Estimates for ideal, clean interfaces

- α-Ti3SiC2 (0001)/cubic CoCr2O4 (111) interface: ML-r2SCAN+rVV10 (remark: this method failed a lab check: work of separation) work of separation per unit area 3.37 J/m^2
- hexagonal Nb4AlC3 (0001)/cubic Co2MnSi (111) interface: ML-r2SCAN+rVV10 work of separation per unit area 4.84 J/m^2
- B2 HoHg (110)/tetragonal Ta2Si (112) interface: ML-r2SCAN+rVV10 work of separation per unit area 3 J/m^2
- orthorhombic PbBr2 (001)/cubic CdTe (111)A interface: ML-r2SCAN+rVV10 work of separation per unit area 0.34 J/m^2
- Cmcm Y3Ge4(001) on Cmce Ga(001): ML-r2SCAN+rVV10 work of separation per unit area 1.64 J/m^2
- cubic Mo3Ge (100)/D03 LaMg3 (100) interface: ML-r2SCAN+rVV10 work of separation per unit area 2.56 J/m^2
- B2 TbZn (110)/tetragonal Mo3B2 (201) interface: ML-r2SCAN+rVV10 work of separation per unit area 3.57 J/m^2
- body-centered cubic W (110)/monoclinic YNbO4 (010) interface: ML-r2SCAN+rVV10 (remark: this method failed a lab check: work of separation) work of separation per unit area 1.43 J/m^2
- cubic ScPd3 (110)/cubic ZrRh3 (110) interface: ML-r2SCAN+rVV10 work of separation per unit area 4.89 J/m^2
- cubic ZrN (100)/cubic ZrMo2 (100) interface: ML-r2SCAN+rVV10 work of separation per unit area 3.64 J/m^2
- TaN (10-11) (P-6m2)/full-Heusler Co2FeAl (100) interface: ML-r2SCAN+rVV10 work of separation per unit area 4.28 J/m^2
- orthorhombic MoP2 (111)/cubic SrTl (110) interface: ML-r2SCAN+rVV10 work of separation per unit area 1.78 J/m^2